Machine-learning estimates for possibly hypothetical materials.

## Cd₂NiS₃(0 1 0) slab [Cmc2₁, No. 36]
ML-r2SCAN+rVV10 results
estimated band gap at the surface: 0.72 eV

## Ho2Te3 [Pnma], (101) surface
ML-r2SCAN+rVV10 results
remark: 4f levels left out
estimated band gap at the surface: 0.14 eV

## Na₂O₄Ru(1 0 0) slab [Pnma, No. 62]
ML-r2SCAN meta-GGA results
estimated band gap at the surface: 0.96 eV

## SrLa2Te4 [Cmcm], (130) surface
ML-r2SCAN+rVV10 results
estimated band gap at the surface: 1.00 eV

## C₈H₄S₄Tl(0 0 1) slab [P1̄, No. 2]
ML-r2SCAN+rVV10 results
estimated band gap at the surface: 1.56 eV

## AgO₆Ti(0 1 1) slab [P1̄, No. 2]
ML-r2SCAN meta-GGA results
estimated band gap at the surface: 0.26 eV

## O₃Sb₂(0 1 0) slab [P2₁/c, No. 14]
ML-r2SCAN+rVV10 results
estimated band gap at the surface: 3.09 eV

## BaMgO2 [R-3m], (11-20) surface
ML-r2SCAN+U results
estimated band gap at the surface: 2.61 eV

## Na3VSe4 [I-43m], (100) surface
ML-r2SCAN meta-GGA results
estimated band gap at the surface: 1.13 eV

## CuO₂Sr(0 1 0) slab [Pna2₁, No. 33]
ML-r2SCAN meta-GGA results
estimated band gap at the surface: 0.75 eV

## Mn₂P₂Se₇(0 0 1) slab [C2/m, No. 12]
ML-r2SCAN meta-GGA results
estimated band gap at the surface: 1.01 eV

## KHoSe2 [R-3m], (10-14) surface
ML-r2SCAN+rVV10 results
remark: 4f levels left out
estimated band gap at the surface: 2.29 eV

## Ti3N4 [I-43d], (332) surface
ML-r2SCAN meta-GGA results
estimated band gap at the surface: 0.46 eV

## BeF₃Tl(1 0 1) slab [Pnma, No. 62]
ML-r2SCAN meta-GGA results
estimated band gap at the surface: 4.87 eV

## AcO₃Sc(1 0 0) slab [Pnma, No. 62]
ML-r2SCAN+U results
estimated band gap at the surface: 4.00 eV

## La2CuSe4 [P21/c], (010) surface
ML-r2SCAN meta-GGA results
estimated band gap at the surface: 1.23 eV